{"compound": "Fm-3m Au(111) on P-3m1 ZrSe2(0001)", "method": "ML-r2SCAN+rVV10 with HSE06 band edges", "remark": "this method failed a lab check", "Schottky barrier Φn [eV]": 0.18}
{"compound": "intermetallic Ca2PdZn2", "space_group": "Immm, no. 71", "method": "ML-DFT (r2SCAN)", "ΔHf [eV atom⁻¹]": -0.47}
{"compound": "La0.5Bi0.5AlO3/LaInO3 on Ba0.5Pb0.5TiO3(001)", "method": "an ML model of a dielectric-dependent hybrid + spin-orbit coupling", "remark": "this method failed a lab check", "ΔEc (LaInO3 relative to La0.5Bi0.5AlO3) [eV]": 0.67}
{"compound": "cubic ZrIr3 (110) deposited on cubic GaAs (110)", "method": "ML-r2SCAN+rVV10", "remark": "this method failed a lab check", "work of separation W_sep [J/m2]": 3.48}
{"compound": "rock-salt NbN (100) on cubic ZnAl2O4 (100)", "method": "ML-r2SCAN+rVV10 with HSE06 band edges", "remark": "this method failed a lab check", "Schottky barrier Φn [eV]": 2.17}
{"compound": "Y3Sc6Ge6N17", "space_group": "R32", "method": "ML-DFT (r2SCAN)", "effective mass of holes [m₀]": 1.35}
{"compound": "non-crystalline Ta–Hf–H (48 at.% Ta, 26 at.% Hf and 26 at.% H, 2.270 g/cc)", "method": "ML-r2SCAN+rVV10", "remark": "a learned potential made the glass", "E_form [eV atom⁻¹]": 0.04}
{"compound": "BaTe3Ir2", "space_group": "P-1, no. 2", "system": "(1-12)-oriented surface", "method": "ML-r2SCAN+rVV10", "surface energy γ [J/m2]": 0.63}